ML-r²SCAN+U and HSE06 predicts that orthorhombic Ba₂Ga₂O₅ (space group Imma, orthorhombic) has a static permittivity of 19.8.